## amorphous Si69Pt31 oxynitride with 76% N
ML-r2SCAN+rVV10 results
remark: a learned potential made the glass
average distance between bonded atoms: 1.888 Å

## amorphous 91HfO₂–6SiO₂–3ZrO₂ (mol%)
ML-r2SCAN+rVV10 results
remark: a learned potential made the glass
average distance between bonded atoms: 2.087 Å